{"compound": "RbCoNp₂Se₄", "space_group": "Cm, #8", "method": "ML-HSE", "estimated VBM–CBM gap [eV]": 0.86}
{"compound": "single-layer WS₂ covered by Nb₀.₈Mg₀.₂O₂.₂", "method": "ML-r²SCAN with hybrid band edges", "remark": "a learned potential made the glass; this method failed a lab check", "conduction-edge offset (Nb₀.₈Mg₀.₂O₂.₂ relative to WS₂) [eV]": 0.29}
{"compound": "Ge2Sb2Se7", "space_group": "Cmcm", "system": "neutral Se vacancy, Se-rich", "method": "ML-r²SCAN+rVV10", "energy of formation [eV]": 0.83}
{"compound": "Be₃ScN₃", "space_group": "P6₃/mmc, #194", "method": "ML-r²SCAN", "average electron effective mass [m₀]": 0.60}
{"compound": "tetragonal Fe₂B(101) grown on rhombohedral Al₂O₃(01-12)", "method": "ML-r²SCAN+rVV10", "remark": "this method failed a lab check", "work of separation [J/m2]": 1.62}
{"compound": "a-Al₀.₅₉Si₀.₃₂Sc₀.₀₉OxNy (N/(N+O) = 0.15)", "method": "an ML model of a learned potential", "specific mass [g/cm3]": 2.86}
{"compound": "ScPt₃ contact on Si(110)", "method": "ML-r²SCAN with HSE06 band edges", "remark": "this method failed a lab check", "n-type Schottky barrier height [eV]": 0.60}
{"compound": "a-Si₀.₅₉Hf₀.₃₁Sn₀.₁O₂", "method": "ML-r²SCAN+rVV10", "remark": "a learned potential made the glass", "formation energy [eV per atom]": -3.02}
{"compound": "YRu2In2", "space_group": "I4/mmm", "method": "ML-r²SCAN", "remark": "without LO-TO splitting", "top zone-centre optical mode [cm^-1]": 229}
{"compound": "KLaPdO₃", "space_group": "C2/m, #12", "method": "ML-r²SCAN", "hole effective mass m_h* [m₀]": 3.08}
{"compound": "pyrochlore WO₃", "system": "vacancy-mediated oxygen self-diffusion, ion charge: 2, path: the easiest", "method": "ML-r²SCAN on a learned potential's paths", "diffusion barrier [eV]": 0.77}
{"compound": "Hf₂TiN₄", "space_group": "Pnma, #62", "method": "ML-HSE", "estimated VBM–CBM gap [eV]": 1.47}
{"compound": "SnSe", "space_group": "Ama2, #40", "system": "neutral selenium vacancy (VSe), under selenium-rich conditions", "method": "ML-r²SCAN+D4", "energy of formation [eV]": 2.20}
{"compound": "Rb₄PbTiO₆", "space_group": "Amm2, #38", "method": "ML-r²SCAN", "remark": "without LO-TO splitting", "top zone-centre optical mode [cm^-1]": 701}
{"compound": "Sn(100) on a TaSi₂(11−21) (C40 structure) substrate", "method": "ML-r²SCAN+rVV10", "remark": "this method failed a lab check", "work of separation [J/m2]": 1.79}
{"compound": "Ca₂InGaS₅(100) surface", "space_group": "Cmc2₁, #36", "system": "from the bulk band edges", "method": "ML-HSE", "VBM depth below vacuum [eV]": 6.26}
{"compound": "ScRh3 on AlN(000-1)", "method": "ML-r²SCAN with HSE06 band edges", "remark": "this method failed a lab check", "n-type Schottky barrier height [eV]": 1.58}
{"compound": "BiSbTe₃", "space_group": "Pnma, #62", "method": "ML-HSE06 with spin-orbit coupling where it matters, averaged at 300 K, over all directions", "average hole effective mass (HSE06) [m₀]": 0.50}
{"compound": "orthorhombic GdAlO₃(100)/tetragonal MgAs₄(100) junction", "method": "ML-r²SCAN+rVV10 with HSE06 band edges", "remark": "4f levels left out", "barrier height for holes going from GdAlO₃ to MgAs₄ [eV]": -3.29}
{"compound": "ScNi₃Ge₂(10-13) surface", "space_group": "P6₃/mmc, #194", "method": "ML-r²SCAN", "work function Φ [eV]": 4.19}
{"compound": "Ge₇H₁₁NOS", "space_group": "P-1, #2", "method": "ML-r²SCAN+rVV10", "average electron effective mass [m₀]": 0.97}
{"compound": "amorphous N48Al28B17P7 oxide", "method": "ML-r²SCAN+rVV10", "remark": "a learned potential made the glass", "gravimetric density [g/cm3]": 2.94}
{"compound": "fcc Cu(111) grown on B1 NaI(100)", "method": "ML-r²SCAN+rVV10", "remark": "this method failed a lab check", "work of separation [J/m2]": 0.51}
{"compound": "InAs–HgMgSe (Hg fraction 0.0625) heterointerface, strained to In₀.₇₅Al₀.₂₅As (001)", "method": "ML-HSE06 + spin-orbit coupling", "remark": "this method failed a lab check", "barrier height for holes going from InAs to Hg₀.₀₆₂₅Mg₀.₉₃₇₅Se [eV]": 1.59}
{"compound": "Ca₆RhIn₅", "space_group": "Immm, #71", "method": "ML-r²SCAN", "plasma frequency [eV]": 4.87}
{"compound": "Ca2PuSeBr2Cl4", "space_group": "P3", "method": "ML-HSE", "estimated VBM–CBM gap [eV]": 1.63}
{"compound": "MgAl₂SiN₄", "space_group": "I-42m, #121", "system": "magnesium on the aluminum site (MgAl)", "method": "ML-HSE", "remark": "further charges may be stable", "(-/0) defect level above the top of the valence band [eV]": 0.77}
{"compound": "LaMoO3", "space_group": "R-3", "method": "ML-r²SCAN+U", "elastic shear modulus [GPa]": 37.2}
{"compound": "TiCrRu₂", "space_group": "P4/mmm, #123", "method": "ML-r²SCAN", "plasma frequency [eV]": 3.73}
{"compound": "O", "space_group": "P3₁21, #152", "system": "manganese interstitial (Mnᵢ)", "method": "ML-DD-RSH-CAM", "remark": "further charges may be stable", "(0/+) defect level above the top of the valence band [eV]": 4.65}
{"compound": "TiPt₃ contact on O-terminated diamond(111)", "method": "ML-r²SCAN with HSE06 band edges", "remark": "this method failed a lab check", "n-type Schottky barrier height [eV]": 3.64}
{"compound": "In₀.₁₈₇₅Al₀.₁₂₅Ga₀.₆₈₇₅As₀.₆₂₅P₀.₃₇₅–In₀.₂₅Al₀.₇₅As₀.₁₈₇₅P₀.₈₁₂₅ heterointerface, strained to GaAs (001)", "method": "ML-HSE06 + spin-orbit coupling", "remark": "this method failed a lab check", "barrier height for holes going from In₀.₁₈₇₅Al₀.₁₂₅Ga₀.₆₈₇₅As₀.₆₂₅P₀.₃₇₅ to In₀.₂₅Al₀.₇₅As₀.₁₈₇₅P₀.₈₁₂₅ [eV]": 0.54}